# Values estimated by a neural network (not first-principles results)

Calculations on CuZn(110)/single-layer MoSi2N4 with ML-r2SCAN+rVV10 yield an energy per unit area to separate the interface into unrelaxed slabs of 0.36 J/m2.
With ML-r2SCAN with HSE06 band edges, we obtain for a Pd2B/AlGaN2(0001) Schottky contact (remark: this method failed a lab check) an E_c − E_F at the interface of 2.08 eV.
Calculations on BaP4S2 [Pnma] with ML-r2SCAN+rVV10 yield a hole effective mass of 1.21 m_e.
Calculations on a-Ta0.81B0.1Hf0.09O2.355 with ML-r2SCAN (remark: a learned potential made the glass) yield a static relative permittivity of 17.2.